Neural-network predictions for possibly hypothetical materials (not calculations):

compound	theory	remark	mean coordination of the cations
amorphous In₂O₃–Al₂O₃–SiO₂–Ga₂O₃ (33.9 mol% In₂O₃, 17.4 mol% Al₂O₃, 34.7 mol% SiO₂, 14 mol% Ga₂O₃)	ML-r2SCAN+rVV10	a learned potential made the glass	4.8
amorphous Lu₂O₃–WO₃–In₂O₃ (56.3 mol% Lu₂O₃, 31.9 mol% WO₃, 11.8 mol% In₂O₃)	ML-r2SCAN+rVV10	a learned potential made the glass	5.9
amorphous SiO₂–In₂O₃ (68.4 mol% SiO₂, 31.6 mol% In₂O₃)	ML-r2SCAN+rVV10	a learned potential made the glass	4.7
amorphous SiO₂–B₂O₃–HfO₂ (72.9 mol% SiO₂, 17.6 mol% B₂O₃, 9.4 mol% HfO₂)	ML-r2SCAN+rVV10	a learned potential made the glass	3.8